# Output of a DFT surrogate for real and hypothetical materials (not calculations)

We ran ML-DFT-r2SCAN on the (110) surface of HfNi4As4 (Imm2) and found that its work function is 4.83 eV.